Pd$_{6}$FePt (space group No. 123) | ML-r2SCAN meta-GGA | spin polarisation at Fermi level: -55 %
BaCoI$_{2}$O$_{8}$ (space group No. 148), at 300 K | ML-r2SCAN+U | frequency below which heat is carried (50%): 45.0 cm-1
ordered Cd$_{0.5}$Hg$_{0.5}$P$_{2}$ (space group No. 15) | ML-r2SCAN meta-GGA | reflectance below the gap: 0.294
KCr5Se8 (space group C2/m), at 300 K | ML-r2SCAN meta-GGA | lattice thermal diffusivity: 1.10 mm²/s
Ti2FeCo8PtRh2 (space group P4/mmm) | ML-r2SCAN meta-GGA | lowest plasma frequency: 2.87 eV
Y5Se2 (space group C2/c) | ML-r2SCAN meta-GGA | Poisson ratio: 0.313
Ta3Ti6Nb2N6 (space group R-3m) | ML-r2SCAN meta-GGA | Young's modulus: 318 GPa
Sr2RhCuZr4 (space group Amm2) | ML-r2SCAN meta-GGA | interband ε2 (1.5 eV): 22.2
AgMg(110) bonded to NbC(110) | ML-r2SCAN+rVV10 | spacing: 2.16 Å
AlY$_{3}$Ge$_{10}$ (space group No. 47) | ML-r2SCAN meta-GGA | interband ε2 (1 eV): 53.1
Hg2CdO2(SO4) (space group P-1) | ML-r2SCAN meta-GGA | electronic polarisability: 16.3 Å³ per formula unit
InSiS$_{3}$ (space group No. 148) | ML-r2SCAN+rVV10 | Young's modulus: 51 GPa